Compound	Symmetry	Method	Birefringence at long wavelengths
FeCoB6F24	Pca21, No. 29	ML-r²SCAN+U shifted to the HSE06 gap	0.0124
C38H34N6	P-1, No. 2	ML-r²SCAN+rVV10 shifted to the HSE06 gap	0.44
CaFe2O4-type strontium scandate	-	ML-r²SCAN shifted to the HSE06 gap	0.041
C18H20N6O10	C2, No. 5	ML-r²SCAN+rVV10 shifted to the HSE06 gap	0.40
Ca2ZnCo3F15	C2/c, No. 15	ML-r²SCAN+U shifted to the HSE06 gap	0.055
KRb4H5	P-3m1	ML-r²SCAN+rVV10 shifted to the HSE06 gap	0.0025
TlRbSr2Br6	R3	ML-r²SCAN+rVV10 shifted to the HSE06 gap	0.0141
Na2MgCrO4	Pc, No. 7	ML-r²SCAN+U shifted to the HSE06 gap	0.0206
Y3Cd2Hg2Br17	I-4m2, No. 119	ML-r²SCAN+rVV10 shifted to the HSE06 gap	0.029
SnB2Se4	I-4, No. 82	ML-r²SCAN shifted to the HSE06 gap	0.157
TeW2O9	P63/m, No. 176	ML-r²SCAN shifted to the HSE06 gap	0.057
ordered RaTe0.25Se0.75	Cmmm, No. 65	ML-r²SCAN+rVV10 shifted to the HSE06 gap	0.0015
KTlRuBr6	P-31c, No. 163	ML-r²SCAN+rVV10 shifted to the HSE06 gap	0.204
ScAlSe3	P21/m	ML-r²SCAN shifted to the HSE06 gap	0.153
K4US4	I-42m, No. 121	ML-r²SCAN+rVV10 shifted to the HSE06 gap	0.030
MgTi2Mn2Cd5O12	P-31m	ML-r²SCAN+U shifted to the HSE06 gap	0.050